# Neural-network predictions for known or invented materials

Crystal & Space group & Functional & Modulus of elasticity in shear [GPa] \\
\hline
NpCu$_4$Al$_8$ & I4/mmm, #139 & ML-DFT-r2SCAN & 76 \\
Nb$_2$CoGe$_2$ & Immm, #71 & ML-DFT-r2SCAN & 105 \\
ScNi$_2$Ga & P6$_3$/mmc, #194 & ML-DFT-r2SCAN & 51 \\
Co7Pt6 & C2 & ML-DFT-r2SCAN & 80 \\